According to ML-r2SCAN+rVV10, C2/c SrAl4O7(001) on P3121 S(10-10) (remark: this method failed a lab check) has a work of separation (WoS) of 0.67 J/m2.
According to ML-r2SCAN, monoclinic CsSr6TlRh3F23 (P21/c) (remark: without LO-TO splitting) has a highest optical phonon frequency at Γ of 542 cm⁻¹.